Machine-learning estimates, not calculations

estimated r2SCAN+rVV10 gives L12 VRh3 (110) deposited on tetragonal CuAlS2 (110) (remark: this method failed a lab check: work of separation) a work of separation of 2.8 J/m². estimated r2SCAN+rVV10 gives Im-3m Cr(100) on F-43m GaAs(100) (remark: this method failed a lab check: work of separation) a work of separation of 2.2 J/m². estimated r2SCAN+rVV10 gives L12 VRh3 (100) deposited on rock-salt MgO (100) (remark: this method failed a lab check: work of separation) a work of separation of 1.1 J/m². estimated r2SCAN+rVV10 gives cubic Co2MnSi (110) deposited on perovskite NdScO3 (100) (remark: this method failed a lab check: work of separation) a work of separation of 1.7 J/m². estimated r2SCAN+rVV10 gives Ba(110) on BN(0001) (layered boron nitride structure) (remark: this method failed its lab check) a work of separation of 0.2 J/m². estimated r2SCAN+rVV10 gives monoclinic Pd7Se2 (001) deposited on monoclinic ZrSe3 (101) (remark: this method failed a lab check: work of separation) a work of separation of 1.1 J/m². estimated r2SCAN+rVV10 predicts that pyrite-type PdSb2 (110) deposited on antifluorite Na2O (110) (remark: this method failed a lab check: work of separation) has a work of separation of 1 J/m². estimated r2SCAN+rVV10 predicts that Nb (110)/BaO-terminated cubic perovskite-type BaZrO3 (001) (remark: this method failed a lab check: a work of adhesion's change between two substrates) has a work of separation of 1 J/m². estimated r2SCAN+rVV10 predicts that I41md TaAs(001) on Pm-3m CoGa(110) has a work of separation of 4.4 J/m². estimated r2SCAN+rVV10 gives cubic YSe (100) deposited on trigonal Nd2O2Se (0001) (remark: this method failed a lab check: work of separation) a work of separation of 0.9 J/m². estimated r2SCAN+rVV10 predicts that orthorhombic LaRh (111) deposited on tetragonal CoPt (100) has a work of separation of 3.5 J/m². estimated r2SCAN+rVV10 predicts that cubic HfO2 (110) deposited on rhombohedral NaNO3 (10-11) has a work of separation of 0.9 J/m². estimated r2SCAN+rVV10 predicts that orthorhombic TiGe2 (001) deposited on L12 ScRh3 (111) has a work of separation of 4.3 J/m². estimated r2SCAN+rVV10 predicts that Ca (111)/rock salt-type LiF (001) (remark: this method failed a lab check: a work of adhesion's change between two substrates) has a work of separation of 0.3 J/m². estimated r2SCAN+rVV10 predicts that hexagonal TiB2 (10-12) deposited on orthorhombic FeAl3Si2 (100) has a work of separation of 3.4 J/m². estimated r2SCAN+rVV10 gives P63/mmc NiAs(10-11) on P212121 BaGeO3(001) (remark: this method failed a lab check: work of separation) a work of separation of 1 J/m². estimated r2SCAN+rVV10 predicts that Pb (001)/MoSi-terminated A15-type Mo3Si (001) (remark: this method has passed no lab check, and failed one on pairs that react) has a work of separation of 1.7 J/m². estimated r2SCAN+rVV10 gives P-3m1 Sb2Te(0001) on Fm-3m Cs2PtCl6(100) (remark: this method failed a lab check: work of separation) a work of separation of 0.1 J/m². estimated r2SCAN+rVV10 predicts that body-centered tetragonal In (001) deposited on SiO2 (001) (P41212) (remark: this method failed a lab check: work of separation) has a work of separation of 1.1 J/m². estimated r2SCAN+rVV10 gives hexagonal CdSe (11-20) deposited on hexagonal AcCl3 (10-10) a work of separation of 0.3 J/m². estimated r2SCAN+rVV10 predicts that P-3m1 TiTe2(0001) on Fm-3m CeO2(111) (remark: this method failed a lab check: work of separation) has a work of separation of 0.5 J/m². estimated r2SCAN+rVV10 predicts that L21 Co2FeAl (110) deposited on L12 Ni3Si (110) has a work of separation of 4.3 J/m². estimated r2SCAN+rVV10 gives Pmn21 TaIrTe4(001) on Pm-3m PaIr3(110) a work of separation of 1.8 J/m². estimated r2SCAN+rVV10 predicts that cubic YB6 (110) deposited on cubic NiMnSb (110) has a work of separation of 2.8 J/m². estimated r2SCAN+rVV10 gives Cu3Au (111)/rutile-type SnO2 (101) (remark: this method failed a lab check: a work of adhesion's change between two substrates) a work of separation of 1.8 J/m². estimated r2SCAN+rVV10 gives Pm-3m BaMoO3(110) on Fm-3m Co2FeAl(110) a work of separation of 1.9 J/m². estimated r2SCAN+rVV10 predicts that cubic LaZn (110) deposited on ferroelectric orthorhombic HfO2 (110) (remark: this method failed a lab check: work of separation) has a work of separation of 2.7 J/m². estimated r2SCAN+rVV10 predicts that Sn(100) on Zr-ended SrZrO3(101) (orthorhombic perovskite structure) (remark: this method failed a lab check: a work of adhesion's change between two substrates) has a work of separation of 0.7 J/m². estimated r2SCAN+rVV10 gives fergusonite GdNbO4 (010) deposited on zircon-type HfSiO4 (110) a work of separation of 1.1 J/m². estimated r2SCAN+rVV10 predicts that monoclinic Cu2GeSe3 (010) deposited on cubic ZnSe (110) has a work of separation of 1.1 J/m². estimated r2SCAN+rVV10 predicts that CoAl (110)/scheelite-type SrMoO4 (112) (remark: this method failed a lab check: a work of adhesion's change between two substrates) has a work of separation of 0.9 J/m². estimated r2SCAN+rVV10 gives Pm-3n Nb3Sn(111) on R-3 ScCl3(0001) (remark: this method failed a lab check: work of separation) a work of separation of 0.5 J/m².